Learned estimates of DFT results for real and hypothetical materials (not simulated directly)

## CaPd4CuSn2 in R-3m
ML-r²SCAN results
dielectric loss factor ε″ at 633 nm wavelength: 10.7

## Mn3Ta3S2 in R32
ML-r²SCAN results
dielectric loss factor ε″ at 633 nm wavelength: 26.8

## LaNb in Cmcm
ML-r²SCAN results
dielectric loss factor ε″ at 633 nm wavelength: 27.8

## Au2Rh2Mg3Ge4 in Immm
ML-r²SCAN results
dielectric loss factor ε″ at 633 nm wavelength: 17.1

## Ta2RhBa2 in C2/m
ML-r²SCAN results
dielectric loss factor ε″ at 633 nm wavelength: 15.1

## Rh3Ba2Si4Ge in P-4m2
ML-r²SCAN results
dielectric loss factor ε″ at 633 nm wavelength: 13.3

## Sr2Pt4AuGa3 in P-4m2
ML-r²SCAN results
dielectric loss factor ε″ at 633 nm wavelength: 14.4

## VFe2GeAu in I4mm
ML-r²SCAN results
dielectric loss factor ε″ at 633 nm wavelength: 24.9

## Sc3SnS2 in Immm
ML-r²SCAN results
dielectric loss factor ε″ at 633 nm wavelength: 13.2

## Au4RhIr2Zn5Zr2 in Cmmm
ML-r²SCAN results
dielectric loss factor ε″ at 633 nm wavelength: 22.5

## Pt7Mo14Ni2CuCo8 in P21/m
ML-r²SCAN results
dielectric loss factor ε″ at 633 nm wavelength: 36.7

## Y2Cu3Si in R-3m
ML-r²SCAN results
dielectric loss factor ε″ at 633 nm wavelength: 15.5

## Ag6ScCa in Pm-3
ML-r²SCAN results
dielectric loss factor ε″ at 633 nm wavelength: 25.3

## Mg3Y in Pmmn
ML-r²SCAN results
dielectric loss factor ε″ at 633 nm wavelength: 16.3

## AgMnZr in P-62m
ML-r²SCAN results
dielectric loss factor ε″ at 633 nm wavelength: 19.5

## In2Au2Li in R-3m
ML-r²SCAN results
dielectric loss factor ε″ at 633 nm wavelength: 21.1